# ML estimates for materials that may not exist (not simulated directly)

[ML-DFT-r2SCAN] monoclinic Nb3Al7Ga4MgO24 (space group No. 8): mean linear thermal expansion at 300 K = 5 ppm/K
[ML-DFT-r2SCAN] amorphous Y45Si20Sc19Al16 oxide (remark: a learned potential made the glass): formation energy = -3.5 eV/atom
[ML-DFT-r2SCAN] Ca3OF4 (space group P213) (remark: without LO-TO splitting): highest zone-center phonon = 506 cm-1
[ML-DFT-r2SCAN] orthorhombic Cu12Y (space group No. 42): resistivity at 300 K = 10 μΩ cm
[ML-r²SCAN+rVV10] amorphous Zr22Hf28S50 (remark: a learned potential made the glass): formation energy = -1.5 eV/atom
[ML-r²SCAN+U] triclinic MnGaF6 (space group No. 2): shear modulus = 36 GPa
[ML-RPBE] monoclinic Ni4Ge3Si (012) surface (space group No. 11): adsorption energy of OH by RPBE = -0.7 eV
[ML-DFT-r2SCAN] tetragonal Al2IrTi2 (105) surface (space group No. 139): surface energy = 1.8 J/m2
[ML-DFT-r2SCAN] rhombohedral Rh3Ho2Ge (space group No. 166): bulk modulus = 157 GPa
[ML-DFT-PBEsol] orthorhombic Mn5Ge (001) surface (space group No. 65): surface energy = 2.6 J/m2
[ML-HSE06 with spin–orbit coupling] junction between In0.3125Ga0.6875As0.75Sb0.25 and Al0.1875Ga0.8125As0.8125Sb0.1875 grown on GaAs0.4375P0.5625(001) (remark: this method failed a lab check): hole barrier from the first layer into the second = 0.3 eV
[ML-DFT-r2SCAN] monoclinic Mo2TbSbO9 (space group No. 15): hole mass = 13 m_e
[ML-DFT-r2SCAN] cubic Pt6Fe4AlTi6 (space group No. 216): predicted band gap = 0.0 eV
[ML-r²SCAN with hybrid band edges] amorphous Ba0.7Mg0.3O1 on 4H-SiC (remark: a learned potential made the glass; this method failed a lab check): electron barrier = -0.1 eV
[ML-HSE06 with spin–orbit coupling] junction between Al0.875Ga0.125As0.8125P0.1875 and InAs1−xPx (x = 0.9375) grown on In0.3125Ga0.6875P(110) (remark: this method failed a lab check): hole barrier from the first layer into the second = -0.4 eV
[ML-r²SCAN+rVV10 with HSE06 band edges] monolayer α-In2Se3 (tetrahedral In down) on Au(110) (remark: this method failed a lab check): electron barrier = 0.3 eV
[ML-r²SCAN+rVV10] tetragonal PbSrTe2 (space group No. 123): mean lattice thermal conductivity with one isotope of each element at 300 K by the Boltzmann equation in r2SCAN = 2.2 W/(m K)
[ML-r²SCAN with HSE06's shift] non-crystalline Si0.43Al0.3Hf0.27O1.85 (remark: a learned potential made the glass; this method failed a lab check): predicted Tauc gap = 6.1 eV
[ML-r²SCAN with HSE06 band edges] LaPb3 on diamond(110) (remark: this method failed a lab check): electron barrier = 4.1 eV
[ML-r²SCAN+rVV10] Al(001) on Mo2N(101) (anti-anatase structure) (remark: this method failed a lab check): work of separation = 3.2 J/m²
[ML-r²SCAN+rVV10 with HSE06 band edges] Im-3m Nb(100) on Fm-3m MgO(100), fit 2 (remark: this method failed a lab check): electron barrier = 2.1 eV
[ML-DFT-r2SCAN] monoclinic TaNdCa2O6 (space group No. 7): electron effective mass = 2.0 m_e
[ML-DFT-r2SCAN] rhombohedral BeGeO3 (0001) surface (space group No. 148): ionization potential = 7.1 eV
[ML-r²SCAN with HSE06 band edges] TiRu on AlGaAs2(001) (remark: this method failed a lab check): electron barrier = 0.9 eV
[ML-r²SCAN+rVV10] tetragonal Ag16LuB15Se32 (space group No. 82), Lu and B on each other's sites, charge: 0: energy to exchange two nearby atoms = 2.4 eV
[ML-DFT-r2SCAN] CuMnVO4 (space group Cmcm): static dielectric constant = 18
[ML-DFT-r2SCAN] orthorhombic Al2DyGd (space group No. 63): mean linear thermal expansion at 300 K = 11 ppm/K
[ML-DFT-r2SCAN] monoclinic Mg6BiLaO9 (space group No. 11): electronic permittivity by r2SCAN = 4.1
[ML-DFT-r2SCAN] triclinic LaLi6As3 (space group No. 1): bulk modulus = 43 GPa
[ML-r²SCAN with HSE06 band edges] triclinic GaLu5S9 (space group No. 2), Mn at the Ga position (Mn_Ga) (remark: further charges may be stable): transition level above valence band (+1/0) = 0.5 eV
[ML-r²SCAN with HSE06 band edges] La4Rh3/BP(110) stack (remark: this method failed a lab check): electron barrier = 1.2 eV
[ML-DFT-r2SCAN] cubic Sr2HF3 (100) surface (space group No. 224): ionization potential = 5.3 eV